A fitted model's guesses for known or invented materials

When Sr3Ni2Fe2O5S2 [I4/mmm] is calculated with ML-r2SCAN and PBEsol+U, the strongest infrared line's intensity is 3049 km/mol.
We ran ML-r2SCAN+rVV10 and r2SCAN on CaLa2Se4 [I-42d] and found that its strongest infrared line's intensity is 573 km/mol.
When LiLu2TlMo2I4O20 [P-1] is calculated with ML-r2SCAN+rVV10 and r2SCAN, the strongest infrared line's intensity is 2888 km/mol.
We ran ML-r2SCAN meta-GGA on Cu2BAlSeS3 [P-1] and found that its strongest infrared line's intensity is 717 km/mol.
We ran ML-r2SCAN meta-GGA on BNb7O19 [P321] and found that its strongest infrared line's intensity is 8432 km/mol.
When FrSmS2 [R-3m] is calculated with ML-r2SCAN+rVV10 and r2SCAN, the strongest infrared line's intensity is 1309 km/mol.
When SrKYSe3 [P21/m] is calculated with ML-r2SCAN meta-GGA, the strongest infrared line's intensity is 338 km/mol.
We ran ML-r2SCAN meta-GGA on SbCu2ScO2Se2 [P4mm] and found that its strongest infrared line's intensity is 3182 km/mol.
When MnSbS2Br [P-1] is calculated with ML-r2SCAN+rVV10 and PBEsol+U, the strongest infrared line's intensity is 592 km/mol.
We ran ML-r2SCAN meta-GGA on CaZr2SnO6 [Amm2] and found that its strongest infrared line's intensity is 2453 km/mol.
When Rb7La4I7O26 [R3m] is calculated with ML-r2SCAN meta-GGA, the strongest infrared line's intensity is 4857 km/mol.
We ran ML-r2SCAN meta-GGA on BiAl2S4 [P4/nnc] and found that its strongest infrared line's intensity is 1267 km/mol.
When CsUO3 [Pm-3m] is calculated with ML-r2SCAN+U and HSE06, the strongest infrared line's intensity is 5822 km/mol.
When MgMoOF4 [Pbcm] is calculated with ML-r2SCAN+U and HSE06, the strongest infrared line's intensity is 666 km/mol.
We ran ML-r2SCAN and HSE06 on Al2InAg5Pd2F19 [P21] and found that its strongest infrared line's intensity is 858 km/mol.
We ran ML-r2SCAN meta-GGA on Sr2Y3HgAs5Se12 [P-1] and found that its strongest infrared line's intensity is 686 km/mol.
When MgCu4O8 [R-3m] is calculated with ML-r2SCAN+U and HSE06, the strongest infrared line's intensity is 3059 km/mol.
When CoAl2S4 [I-4] is calculated with ML-r2SCAN and PBEsol+U, the strongest infrared line's intensity is 992 km/mol.
We ran ML-r2SCAN meta-GGA on B6P [R-3m] and found that its strongest infrared line's intensity is 116 km/mol.
We ran ML-r2SCAN+rVV10 and r2SCAN on LuMgSbCl4F4 [Cmm2] and found that its strongest infrared line's intensity is 643 km/mol.
When Hf2N2Se [P63/mmc] is calculated with ML-r2SCAN meta-GGA, the strongest infrared line's intensity is 4579 km/mol.
When Li8W3SO12 [Cmc21] is calculated with ML-r2SCAN meta-GGA, the strongest infrared line's intensity is 1912 km/mol.
We ran ML-r2SCAN+U and HSE06 on YInSi4Ir2O14 [C2] and found that its strongest infrared line's intensity is 2803 km/mol.
We ran ML-r2SCAN meta-GGA on RhAl(BO3)2 [R-3] and found that its strongest infrared line's intensity is 5263 km/mol.